Estimates, from a fitted model

The ML-estimated lattice constant c exhibited by tetragonal In5 La1 Ni1 (P4/mmm, #123) is 10.6 ångströms.